Values estimated by a neural network for known or invented materials

The (011) facet of orthorhombic intermetallic Mn6Co5Ni (#71) was studied in an ML model of the study of adsorption in HSE06 (starting from r²SCAN's structures), where its DFT-HSE06 adsorption energy of atomic hydrogen equals -0.82 eV.
Within ML-r2SCAN, the (111) surface of CsNaPrNbO5 (P4/nmm) (from the bulk band edges) (remark: 4f levels left out) is found to have an E_vac − E_VBM of 4.54 eV.
V_Br^0 in rhombohedral Bi2HgRb2K4Br13 (#146) (Br-rich) was studied in ML-r²SCAN+rVV10, where its formation energy equals 0.99 eV.
V_Na^0 in monoclinic Na3Co5O10 (sodium cobalt oxide) (#8) (Na-rich) was studied in ML-r²SCAN+U, where its formation energy equals 3.25 eV.
The (01-18) surface of Co4Si7 (R-3m) was studied in ML-r2SCAN, where its specific surface energy equals 1.73 J/m^2.
Within ML-HSE06, orthorhombic Ir2I5Cl (#38) is found to have a predicted bandgap energy of 1.55 eV.
Within ML-r²SCAN+rVV10 with HSE06 band edges, Li2O(111) (Fm-3m) on top of HfO2(101) (P42/nmc) is found to have a valence band offset of Li2O with respect to HfO2 of 1.72 eV.
triclinic ZrTeS (#2) was studied in ML-r²SCAN+rVV10, where its predicted bandgap energy equals 0.07 eV.
a film of RuB2 on GaP(001) was studied in ML-r2SCAN, where its interface energy equals 1.47 J/m^2.
monoclinic Ca9Ni2Ge6Ir4 (#6) was studied in ML-r2SCAN, where its bulk modulus B equals 64 GPa.
V_Mn^0 in cubic MnS (manganese sulfide) (#225) (Mn-rich) was studied in ML-r²SCAN+rVV10, where its formation energy equals 2.59 eV.
Within ML-r²SCAN+U, the (0001) surface of RbNiVO4 (R-3) is found to have an E_vac − E_VBM of 4.35 eV.